Estimates for ideal, clean interfaces

Within estimated r2SCAN+rVV10, P42/mnm MoO2(100) on R-3m KLaTe2(0001) (remark: this method failed a lab check: work of separation) is found to have a work of separation W_sep of 0.4 J/m². Within estimated r2SCAN+rVV10, fcc Co(111) deposited on orthorhombic InI(001) (remark: this method failed a lab check: work of separation) is found to have a work of separation W_sep of 1.2 J/m². Within estimated r2SCAN+rVV10, CsCl-type PrCd(111) deposited on bcc Li(111) is found to have a work of separation W_sep of 1.2 J/m². Within estimated r2SCAN+rVV10, TiSi2(111) [Fddd] deposited on orthorhombic BaB2Se6(001) (remark: this method failed a lab check: work of separation) is found to have a work of separation W_sep of 0.4 J/m². tetragonal Co2B(211) deposited on tetragonal Ni2B(211) was studied in estimated r2SCAN+rVV10, where its work of separation W_sep equals 5.1 J/m². Be(0001) on Mg-ended KMgF3(001) (cubic perovskite structure) was studied in estimated r2SCAN+rVV10 (remark: this method failed a lab check: a work of adhesion's change between two substrates), where its work of separation W_sep equals 0.4 J/m². cubic CsF(100) deposited on tetragonal ThOSe(001) was studied in estimated r2SCAN+rVV10, where its work of separation W_sep equals 0.3 J/m². orthorhombic CrB(021) deposited on cubic ScAl3(111) was studied in estimated r2SCAN+rVV10, where its work of separation W_sep equals 4.7 J/m². Within estimated r2SCAN+rVV10, Pm-3m TaIr3(100) on Fm-3m LaS(100) is found to have a work of separation W_sep of 2.8 J/m². Within estimated r2SCAN+rVV10, cubic TaN(100) deposited on emplectite BiCuS2(001) (remark: this method failed a lab check: work of separation) is found to have a work of separation W_sep of 1.5 J/m². Pm-3m YbIn(110) on P42/mnm MgF2(110) was studied in estimated r2SCAN+rVV10 (remark: this method failed a lab check: work of separation), where its work of separation W_sep equals 0.9 J/m². Within estimated r2SCAN+rVV10, Ni(001) on top of MgAl2O4(001) (remark: this method failed a lab check: a work of adhesion's change between two substrates) is found to have a work of separation W_sep of 1.2 J/m².